Surrogate-model predictions

ML-r2SCAN+rVV10 gives P4132 Mo3Al2C(100) on P4132 Nb3Al2C(100) a separation work of 4.9 J/m2.
ML-r2SCAN+rVV10 predicts that cubic TmAu(110) covered by rhombohedral LiPb(11-20) has a separation work of 1.73 J/m2.
ML-r2SCAN+rVV10 predicts that cubic vanadium nitride (100) covered by cubic HoTl(111) has a separation work of 1.88 J/m2.
ML-r2SCAN+rVV10 predicts that cubic calcium telluride (100) covered by rhombohedral scandium chloride (0001) has a separation work of 0.19 J/m2.
ML-r2SCAN+rVV10 gives Cmcm ScSi(001) on Pnnm CaCl2(100) (remark: this method failed a lab check: work of separation) a separation work of 0.65 J/m2.
ML-r2SCAN+rVV10 gives I4/mmm TiAl3(001) on Cmcm ZrSi2(001) a separation work of 3.15 J/m2.
ML-r2SCAN+rVV10 predicts that Fm-3m NiSi2(111) on I41/amd HfSiO4(100) (remark: this method failed a lab check: work of separation) has a separation work of 0.88 J/m2.
ML-r2SCAN+rVV10 predicts that cubic germanium telluride (100) covered by trigonal titanium diselenide (0001) (remark: this method failed a lab check: work of separation) has a separation work of 0.33 J/m2.
ML-r2SCAN+rVV10 gives rhombohedral arsenic(0001) covered by cubic ScRh₃(111) a separation work of 2.47 J/m2.
ML-r2SCAN+rVV10 predicts that monoclinic indium germanate (111) covered by orthorhombic V₃B₄(112) (remark: this method failed a lab check: work of separation) has a separation work of 2.16 J/m2.
ML-r2SCAN+rVV10 predicts that orthorhombic strontium bismuth tantalate (100) covered by orthorhombic indium monosulfide (100) has a separation work of 0.42 J/m2.
ML-r2SCAN+rVV10 predicts that tetragonal NbBO₄(110) covered by hexagonal niobium nitride (10-10) (remark: this method failed a lab check: work of separation) has a separation work of 0.74 J/m2.
ML-r2SCAN+rVV10 predicts that tetragonal titanium diantimonide (110) covered by cubic rhodium(100) has a separation work of 3.91 J/m2.
ML-r2SCAN+rVV10 predicts that rhombohedral nickel(II) sulfide (10-11) covered by cubic platinum(100) has a separation work of 2.72 J/m2.
ML-r2SCAN+rVV10 gives rhombohedral antimony telluride (0001) covered by orthorhombic Cu₃Al(001) (remark: this method failed a lab check: work of separation) a separation work of 0.88 J/m2.
ML-r2SCAN+rVV10 predicts that rhombohedral LiPb(01-12) covered by trigonal zirconium ditelluride (0001) has a separation work of 0.61 J/m2.